{"formula": "monoclinic SrBe2S3", "sg": "Cc, monoclinic", "case": "Be on the Sr site (BeSr)", "xc": "ML-r2SCAN with HSE06 band edges", "remark": "further charges may be stable", "transition level above valence band (+1/0) [eV]": 0.50}
{"formula": "tetragonal Bi2O3", "sg": "P-421c, tetragonal", "case": "substitutional Se impurity at the O site (SeO)", "xc": "ML-r2SCAN with HSE06 band edges", "remark": "further charges may be stable", "transition level above valence band (+1/0) [eV]": 1.08}